Estimated by a model fitted to DFT

Crystal	Functional	Remark	Work of separation [J/m²]
P-62m Pd2Ge(11-21)/Fd-3m TiW(110) [bcc (110)]	ML-r²SCAN+rVV10	-	3.97
I-42d ZnSnP2(100)/I-42m Ag2ZnSnS4(001)	ML-r²SCAN+rVV10	-	0.53
P63/mmc Be(0001)/Fm-3m Pt(100)	ML-r²SCAN+rVV10	-	5.28
Fm-3m VN(100)/Fm-3m Th(111)	ML-r²SCAN+rVV10	-	2.47
P21/c Ca3WO6(010)/Pnma LaInO3(100)	ML-r²SCAN+rVV10	-	2.54
I4/mcm W5Si3(100)/Pm-3m Po(100)	ML-r²SCAN+rVV10	-	1.61
Im-3m Fe(110)/F-43m BeSe(111)A	ML-r²SCAN+rVV10	this method failed a lab check: work of separation	1.53
R-3m KLaS2(10-11) on R-3m RbLuO2(10-14)	ML-r²SCAN+rVV10	-	0.43
P63/mmc Ti2AlN(0001) on I4/mmm Pr2O2Te(101)	ML-r²SCAN+rVV10	this method failed a lab check: work of separation	1.63
film of Sr(111) on C49-structured TiSi2(111)	ML-r²SCAN+rVV10	this method has passed no lab check, and failed one on pairs that react	1.73
Im-3m Fe(110)/I41/amd ScVO4(100)	ML-r²SCAN+rVV10	this method failed a lab check: work of separation	1.43
film of Ba(110) on Zr-ended CaZrO3(010)	ML-r²SCAN+rVV10	this method failed a lab check: a work of adhesion's change between two substrates	1.15